Machine-learning estimates, not calculations

tetragonal TaP (001)/monoclinic HfTe3 (001) interface by surrogate r²SCAN+rVV10 -> work of separation 2.83 J/m²
fcc Al (100)/rhombohedral TlBiS2 (10-14) interface by surrogate r²SCAN+rVV10 (remark: this method failed a lab check: work of separation) -> work of separation 0.9 J/m²
CsCl-type YbPd (110)/orthorhombic Nb5B6 (010) interface by surrogate r²SCAN+rVV10 -> work of separation 2.8 J/m²
orthorhombic YGe (111)/cubic SrF2 (111) interface by surrogate r²SCAN+rVV10 (remark: this method failed a lab check: work of separation) -> work of separation 0.76 J/m²
D022 NbGa3 (001)/B2 TiRe (111) interface by surrogate r²SCAN+rVV10 -> work of separation 4.32 J/m²
fcc Au (110)/cubic HfPdSn (100) interface by surrogate r²SCAN+rVV10 (remark: this method failed a lab check: work of separation) -> work of separation 2.77 J/m²
fcc Pt (100)/α2-Ti3Al (10-10) interface by surrogate r²SCAN+rVV10 -> work of separation 6.36 J/m²
monoclinic TaSb2 (001)/hexagonal AlN (10-10) interface by surrogate r²SCAN+rVV10 (remark: this method failed a lab check: work of separation) -> work of separation 2.71 J/m²
bcc Ta (100)/tetragonal InGaSb2 (001) [zincblende (100)] interface by surrogate r²SCAN+rVV10 (remark: this method failed a lab check: work of separation) -> work of separation 2.76 J/m²
orthorhombic TiGe2 (111)/orthorhombic BaPd (010) interface by surrogate r²SCAN+rVV10 -> work of separation 1.45 J/m²
cubic CaS (100)/zinc-blende BeTe (100) interface by surrogate r²SCAN+rVV10 -> work of separation 0.94 J/m²
413 MAX phase AlTi4N3 (0001)/orthorhombic Co2Si (100) interface by surrogate r²SCAN+rVV10 -> work of separation 5.16 J/m²